ML estimates for materials that may not exist:

[ML-r²SCAN+rVV10 with HSE06 band edges] R3̄ CrGeTe₃(0001) with an I4₁/amd Mo₂N(100) overlayer (remark: this method failed a lab check): φBn = 0.2 eV
[ML-r²SCAN+rVV10 with HSE06 band edges] R3̄c Ga₂O₃(011̄2) with a P6₄22 TaSi₂(101̄1) overlayer (remark: this method failed a lab check): φBn = 0.8 eV
[ML-r²SCAN+rVV10 with HSE06 band edges] Fm-3m Rh(111) on P-3m1 Ge2As2Te5(0001) (remark: this method failed a lab check): φBn = 0.1 eV
[ML-r²SCAN+rVV10 with HSE06 band edges] P4̄m2 InGaSb₂(100) [zincblende (110)] with a P4/mbm Nb₃B₂(100) overlayer (remark: this method failed a lab check): φBn = 0.0 eV
[ML-r²SCAN+rVV10 with HSE06 band edges] R-3m PtCoO2(01-12) on P42/nmc HfO2(001) (remark: this method failed a lab check): φBn = 2.7 eV
[ML-r²SCAN+rVV10 with HSE06 band edges] R3̄m RbSmSe₂(101̄1) with a Fm3̄m Au(110) overlayer (remark: this method failed a lab check; 4f levels left out): φBn = 1.0 eV
[ML-r²SCAN+rVV10 with HSE06 band edges] Fm3̄m CaF₂(111) with an Im3̄m Mo(110) overlayer (remark: this method failed a lab check): φBn = 3.1 eV
[ML-r²SCAN+rVV10 with HSE06 band edges] P-6m2 TaN(11-20) on C2/c LiTa3O8(110) (remark: this method failed a lab check): φBn = 0.5 eV
[ML-r²SCAN+rVV10 with HSE06 band edges] Fm-3m Al(100) on I4/mmm Pr2O2Te(103) (remark: this method failed a lab check; 4f levels left out): φBn = 0.8 eV
[ML-r²SCAN+rVV10 with HSE06 band edges] F4̄3m AlAs(110) with a P6₃/mmc Ti₂AlN(0001) overlayer (remark: this method failed a lab check): φBn = 0.5 eV
[ML-r²SCAN+rVV10 with HSE06 band edges] F4̄3m GaP(100) with a Fm3̄m Co(100) overlayer (remark: this method failed a lab check): φBn = 1.7 eV
[ML-r²SCAN+rVV10 with HSE06 band edges] Pbcm PbO(100) with a C2/m TaAs₂(201̄) overlayer (remark: this method failed a lab check): φBn = 1.9 eV
[ML-r²SCAN+rVV10 with HSE06 band edges] Pnma GdGaO₃(100) with a P4/mmm CoPt(100) overlayer (remark: this method failed a lab check; 4f levels left out): φBn = 2.4 eV
[ML-r²SCAN+rVV10 with HSE06 band edges] Fm-3m Au(100) on Pmc21 InGaN2(100) [wurtzite (11-20)] (remark: this method failed a lab check): φBn = 0.4 eV
[ML-r²SCAN+rVV10 with HSE06 band edges] F4̄3m SiC(110) with a Fd3̄m Pd₁₃Te₃(100) overlayer, fit 2 (remark: this method failed a lab check): φBn = 0.8 eV
[ML-r²SCAN+rVV10 with HSE06 band edges] Pmc2₁ ScAlN₂(110) [wurtzite (10-10)] with an I4/mcm Mo₅Si₃(110) overlayer (remark: this method failed a lab check): φBn = 1.7 eV
[ML-r²SCAN+rVV10 with HSE06 band edges] Fm3̄m K₂Se(111) with a P4/mbm Nb₃Si₂(100) overlayer (remark: this method failed a lab check): φBn = 0.0 eV
[ML-r²SCAN+rVV10 with HSE06 band edges] P3̄m1 CaMg₂As₂(0001) with a P6₃/mmc Sr(0001) overlayer (remark: this method failed a lab check): φBn = 0.5 eV
[ML-r²SCAN+rVV10 with HSE06 band edges] R3m InGaZnO₄(112̄0) with a Fm3̄m Pt(111) overlayer (remark: this method failed a lab check): φBn = 0.7 eV
[ML-r²SCAN+rVV10 with HSE06 band edges] P4̄m2 HgCdTe₂(001) [zincblende (100)] with a Pm3̄m TmAu(100) overlayer (remark: this method failed a lab check; 4f levels left out): φBn = -0.4 eV
[ML-r²SCAN+rVV10 with HSE06 band edges] P6₃mc AlN(112̄0) with a Fm3̄m Au(100) overlayer (remark: this method failed a lab check): φBn = 3.2 eV
[ML-r²SCAN+rVV10 with HSE06 band edges] P4̄2₁m AgYTe₂(001) with a Fm3̄m NbC(100) overlayer (remark: this method failed a lab check): φBn = 0.5 eV
[ML-r²SCAN+rVV10 with HSE06 band edges] P31c Si₃N₄(101̄0) with a Fm3̄m TiN(100) overlayer (remark: this method failed a lab check): φBn = 3.7 eV
[ML-r²SCAN+rVV10 with HSE06 band edges] I4mm BaSrTi₂O₆(100) [perovskite (110)] with a Fm3̄m NbN(100) overlayer (remark: this method failed a lab check): φBn = 0.1 eV